Surrogate-model predictions

Formula, Symmetry, Case, Functional, Remark, Result
germanium, -, gold-nickel pair (Au_Ge–Ni_Ge), estimated HSE06, shallow levels aren't counted, E_CBM - E(0/-1) 0.53 eV
aluminium nitride, -, manganese-tungsten pair (Mn_Al–W_Al), ML-estimated HSE06, shallow levels aren't counted, E_CBM - E(+2/+1) 3.73 eV
diamond cubic Si, Fd-3m, C on Si's site next to interstitial Mn, ML-predicted HSE06, shallow levels aren't counted, E_CBM - E(+1/0) 0.3 eV
bixbyite In2O3, Ia-3, Br on O's site next to interstitial N, surrogate HSE06, shallow levels aren't counted, E_CBM - E(+3/+2) 1.89 eV
theta-aluminium oxide, -, aluminum-manganese pair (Al_O–Mn_i), ML-estimated HSE06, shallow levels aren't counted, E_CBM - E(+4/+2) 4.04 eV
m-zirconium oxide, -, magnesium-niobium pair (Mg_Zr–Nb_Zr), ML-estimated HSE06, shallow levels aren't counted, E_CBM - E(-1/-2) 0.97 eV
A-type lanthanum(III) oxide, -, manganese-hydrogen pair (Mn_La–H_i), ML-HSE06, shallow levels aren't counted, E_CBM - E(+3/+2) 4.7 eV
hafnium zirconate, Pc, "aluminum-tungsten pair (Al_Zr–W_Hf), atomically ordered alloy", ML-predicted HSE06, shallow levels aren't counted, E_CBM - E(-4/-5) 0.18 eV
CaF2, Fm-3m, Al on Ca's site next to Na on Ca's site, surrogate HSE06, shallow levels aren't counted, E_CBM - E(+1/0) 8.46 eV
α-quartz silicon dioxide, P3221, nitrogen-nitrogen pair (N_O–N_i), ML-estimated HSE06, shallow levels aren't counted, E_CBM - E(0/-2) 2.19 eV
polar orthorhombic hafnium dioxide, Pca21, phosphorus-silicon pair (P_Hf–Si_Hf), surrogate HSE06, shallow levels aren't counted, E_CBM - E(-1/-3) 1 eV
beta-gallia, C2/m, fluorine-phosphorus pair (F_O–P_Ga), estimated HSE06, shallow levels aren't counted, E_CBM - E(+3/+1) 1.21 eV